Machine-learning estimates, not calculations

1. ferroelectric orthorhombic HfO2, nearest-neighbor pair of a Co interstitial and an extra, interstitial Be atom: estimated HSE06 binding energy for Be_i(+2) + Co_i(+1) → Be_i–Co_i(+3) -0.14 eV
2. wurtzite GaN, Al on Ga's site next to interstitial C: ML-HSE06 binding energy of the +1 complex 0.12 eV
3. bixbyite In2O3, first-neighbour pair formed by one Cl atom in place of a host O atom and an empty O lattice site: surrogate HSE06 defect-pair binding energy for Cl_O(+1) + v_O(+2) → Cl_O–v_O(+3) -0.49 eV
4. Hf0.5Zr0.5O2 in hafnia's polar orthorhombic form, with Hf and Zr in alternate (001) planes, Be atom occupying a Zr site paired with a Ta_Hf substitution: ML-HSE06 neutral-state association energy 3.92 eV
5. diamond cubic Si (Fd-3m), Al on the Si sublattice adjacent to N at an interstitial site: estimated HSE06 binding energy (positive if they attract) (between neutral defects) 1.64 eV
6. SiGe, ordered as zinc blende (the real alloy is random), N on Ge's site next to interstitial Cr: estimated HSE06 binding energy (positive if they attract) (N_Ge(-1) + Cr_i(0) → N_Ge–Cr_i(-1)) 1.42 eV
7. α-SnO, P on the Sn sublattice with one Si atom in place of a host O atom as its nearest neighbour: ML-estimated HSE06 binding energy of the complex formed via P_Sn(+1) + Si_O(0) → P_Sn–Si_O(+1) 1.33 eV
8. rock-salt MgO, interstitial H next to interstitial Na: estimated HSE06 binding energy of the pair in charge state 0 0.8 eV
9. 4H-SiC (P63mc), Al on C's site next to O on C's site: ML-HSE06 binding energy at E_F = the valence band's top -0.39 eV
10. β-Si3N4 (P63/m), B_Si substitutional defect next to Mn at an interstitial site: estimated HSE06 binding energy (positive if they attract) (B_Si(-1) + Mn_i(+1) → B_Si–Mn_i(0)) 1.53 eV
11. diamond-cubic Ge (Fd-3m), C_Ge substitution paired with lithium in place of one germanium atom: ML-HSE06 binding energy for E_F pinned at the valence band's top 0.79 eV
12. β-Ga2O3, nitrogen atom at an interstitial site paired with interstitial oxygen: ML-estimated HSE06 binding energy associated with N_i(-1) + O_i(0) → N_i–O_i(-1) 0.9 eV
13. anatase TiO2, single As atom replacing Ti adjacent to one Sb atom in place of a host Ti atom: ML-HSE06 binding energy (positive if they attract) (Fermi level at mid-gap) 0.04 eV
14. crystalline InGaZnO4, with Ga and Zn ordered in rows, substitutional W on the In sublattice beside Hf at a Ga site: ML-estimated HSE06 Fermi-level-dependent binding energy at the valence band's top -0.62 eV
15. sapphire (Al2O3), vacancy of O next to interstitial Cu: estimated HSE06 binding energy with the Fermi level at the conduction band's bottom 2.46 eV
16. orthorhombic Si2N2O, substitutional As on the Si sublattice paired with a Cl atom occupying an O site: surrogate HSE06 binding energy at E_F = the valence band's top -0.68 eV
17. bulk 2H-MoS2, In on Mo's site next to interstitial S: surrogate HSE06 pair binding energy for a Fermi level at the valence band's top 1.49 eV
18. wurtzite AlN, substitutional B on the Al site as a nearest neighbour of one Re atom in place of a host Al atom: ML-HSE06 binding energy (positive if they attract) (B_Al(0) + Re_Al(+2) → B_Al–Re_Al(+2)) 0.37 eV
19. fluorite CaF2, extra, interstitial chlorine atom beside a nickel atom occupying a calcium site: ML-estimated HSE06 energy lowering upon pairing, Ni_Ca(0) + Cl_i(0) → Ni_Ca–Cl_i(0) 0.76 eV
20. h-BN (P63/mmc), Al on B's site next to S on N's site: ML-predicted HSE06 binding energy (positive if they attract) (Al_B(-1) + S_N(0) → Al_B–S_N(-1)) 2.72 eV
21. diamond, nearest-neighbour pair of the Mn_i defect and a single C vacancy: surrogate HSE06 binding energy (attraction positive) for v_C(-1) + Mn_i(+1) → v_C–Mn_i(0) 7.51 eV
22. α-quartz SiO2, complex of aluminum in place of one silicon atom and lutetium at a silicon site: estimated HSE06 binding energy (positive if they attract) (Al_Si(0) + Lu_Si(+1) → Al_Si–Lu_Si(+1)) 1.08 eV
23. In0.5Ga0.5As, with In and Ga in alternate (001) planes (the real alloy is mostly random), Fe substituting for In directly beside a single Te atom replacing As: estimated HSE06 binding energy (positive if they attract) (Fe_In(-1) + Te_As(+1) → Fe_In–Te_As(0)) 0.54 eV
24. zinc-blende GaAs, one In atom in place of a host Ga atom directly beside substitutional Y on the Ga site: surrogate HSE06 stabilization energy of the pair in In_Ga(0) + Y_Ga(0) → In_Ga–Y_Ga(0) -0.03 eV